| compound | symmetry | case | method | remark | result |
|---|---|---|---|---|---|
| Ba₂SrInAtAu₂ | P1 | (101) face | ML-r²SCAN+rVV10 | - | specific surface energy 0.5 J/m2 |
| Li7Fe11O20 | C2/m | (11-3) surface | ML-r²SCAN+U | - | ionisation energy 5.2 eV |
| lithium metaborate (LiBO₂) | I4̄2d | indium-on-lithium substitution, growth conditions most conducive to defect formation | ML-r²SCAN with HSE06 band edges | further charges may be stable | formation energy with the Fermi level at midgap 3.7 eV |
| EuAlTeO₆ | P312 | tellurium vacancy | ML-r²SCAN with HSE06 band edges | further charges may be stable | transition level ε(+1/0) measured from the VBM 1.6 eV |
| KTa0.75Sb0.25O3/BaTiO3 on KTa0.75Sb0.25O3(001) | - | - | an ML model of a dielectric-dependent hybrid with spin–orbit coupling | this method failed a lab check | valence band offset of KTa₀.₇₅Sb₀.₂₅O₃ with respect to BaTiO₃ -0.6 eV |
| GaN channel with an a-Be₀.₇Zn₀.₃O dielectric | - | - | ML-r²SCAN with hybrid band edges | a learned potential made the glass; this method failed a lab check | conduction band offset (barrier for electrons) 1.6 eV |
| Tm₂GeTe₄ | P2/c | - | ML-r2SCAN | - | electronic part of the relative permittivity at the r²SCAN level 12 |
| Mg₅Zr₃ | P4/mmm | - | ML-r2SCAN | - | formation enthalpy 0.0 eV/atom |
| SrSnO3/YLuO3 on LaScO3(001) | - | - | an ML model of a dielectric-dependent hybrid with spin–orbit coupling | this method failed a lab check | conduction band offset of YLuO₃ with respect to SrSnO₃ 3.2 eV |
| MgAg6Ga | P-31m | - | ML-PBEsol | - | estimated electronic band gap 0.0 eV |
| a-Ti₀.₈₇Si₀.₁₃O₂ | - | - | ML-r²SCAN+rVV10 | a learned potential made the glass | elastic modulus 112 GPa |
| monolayer h-BN on Ga(010) | - | - | ML-r²SCAN+rVV10 | - | unrelaxed W_sep 0.2 J/m2 |
| Ca₃GaSiGe₂ | Immm | (100) face | ML-r2SCAN | - | specific surface energy 0.8 J/m2 |
| mullite-type Bi₂Al₄O₉ | - | - | an ML model of an optimally tuned hybrid with spin-orbit coupling | - | estimated electronic band gap 4.7 eV |
| La2Sc6Cu | Fm-3m | - | ML-r2SCAN | - | formation enthalpy 0.1 eV/atom |
| V₂C(111)–Ir(001) interface | - | - | ML-r²SCAN+rVV10 | this method failed a lab check | ideal work of separation (W_sep) 5.1 J/m2 |
| Li₂ZrF₆(101̄0) on InGaO₃(112̄0) | - | - | ML-r²SCAN+rVV10 with HSE06 band edges | - | valence band offset of Li₂ZrF₆ with respect to InGaO₃ -3.5 eV |
| SrMg5Sb4 | P-3m1 | - | ML-r²SCAN+rVV10 | - | bulk modulus K 45 GPa |
| Li₂MnRuO₆ | P4/mnc | - | ML-HSE06 | - | estimated electronic band gap 0.6 eV |
| 4H-SiC channel with an a-Si₀.₆B₀.₄O₁.₈ dielectric | - | - | ML-r²SCAN with hybrid band edges | a learned potential made the glass; this method failed a lab check | conduction band offset (barrier for electrons) 3.5 eV |
| NaScSiO4 | P31c | (10-10) surface | ML-r2SCAN | - | ionisation energy 5.5 eV |
| ordered In₀.₈₇₅Al₀.₁₂₅As | F4̄3m | - | ML-r²SCAN+rVV10 | - | shear modulus 30 GPa |
| NbCr₃Ga₂C₂ | P3m1 | - | ML-r2SCAN | - | formation enthalpy -0.2 eV/atom |
| Ca₁₂Fe₂Pt₅ | C2/m | - | ML-r2SCAN | - | formation enthalpy -0.5 eV/atom |
| AgMgSiTe₃ | P3̄1m | neutral tellurium vacancy, μ_Te at the Te-rich limit | ML-r²SCAN+rVV10 | - | formation energy E_f 1.8 eV |
| Nb₅Te₄(110)/MoO₃(100) junction | - | - | ML-r²SCAN+rVV10 | this method failed a lab check | separation work 0.8 J/m2 |
| Si(111)/CuInSe₂(110) junction | - | - | ML-r²SCAN+rVV10 | this method failed a lab check | separation work 1.6 J/m2 |
| a-Pb₀.₁₈Sb₀.₂₁Te₀.₆₁ | - | - | ML-r²SCAN with HSE06's shift | a learned potential made the glass; this method failed a lab check | estimated E_g (Tauc) 0.7 eV |
| Tl₃Mg₂PaSe₆ | C2/m | - | ML-r2SCAN | - | formation enthalpy -1.2 eV/atom |
| KCuIn₂S₄ | Cmcm | (001) face | ML-r²SCAN+rVV10 | - | ionisation energy 4.7 eV |
| ordered Cd₀.₅Mg₀.₅Te | P3m1 | - | ML-HSE06 | - | estimated electronic band gap 2.2 eV |
| amorphous In38Sn34Mg28 oxide | - | - | ML-r²SCAN+rVV10 | a learned potential made the glass | dens. 6.0 g/cm³ |